Q: What does ML-r2SCAN meta-GGA give for the (113) surface of Zr3Sc8Ga [P4/mmm]?
A: The electron work function is 3.59 eV.

Task: estimate the ML-r2SCAN meta-GGA result for Ag12Ga3Hg6Mg10Zn6 [C2].
Answer: intrinsic resistivity at 300 K 14.2 micro-ohm cm

Task: estimate the ML-r2SCAN meta-GGA result for the (001) face of La3O2Si [Immm].
Answer: electron work function 2.02 eV

Task: estimate the ML-r2SCAN meta-GGA result for Na4O12PbU3 [Im-3m].
Answer: shear modulus G 48.7 GPa

Q: What does ML-BEEF-vdW, on RPBE's structures give for the (11-24) face of Co3Si2Y [P6/mmm]?
A: The Cl adsorption energy (BEEF-vdW) is -2.03 eV.

Task: estimate the ML-r2SCAN meta-GGA result for Al2InPbSi2Y5 [C2].
Answer: plasma energy 2.23 eV

Q: What does ML-HSE06 hybrid DFT give for CaHf2O5 [Cmcm]?
A: The ε_s is 12.0.

Task: estimate the ML-r²SCAN+rVV10 with HSE06 band edges result for the HfS2(0001)/SrMg2As2(0001) heterojunction.
Answer: E_v(film) - E_v(substrate) -1.43 eV

Q: What does ML-r²SCAN+rVV10 with HSE06 band edges give for 1L PbI2 in contact with ZrTe2 (remark: this method failed a lab check)?
A: The electron Schottky barrier is 0.80 eV.

Q: What does ML-r²SCAN+rVV10 give for K4ZrTe4 [P42/nmc] (at 300 K)?
A: The lattice thermal conductivity κ_pure of isotopically pure material is 0.48 W m⁻¹ K⁻¹.

Q: What does ML-r2SCAN meta-GGA give for the (110) face of Ge5Lu2Nb3 [Pbcm]?
A: The E_surf is 1.47 J/m².

Task: estimate the ML-r2SCAN meta-GGA result for Pt8AgGa2 [P42/m].
Answer: plasma energy 3.53 eV